Estimates for ideal, clean interfaces

We ran ML-r2SCAN+rVV10 on a PtCoO2(01-12)/LiTl(110) stack and found that its work of separation (WoS) is 2.25 J m⁻².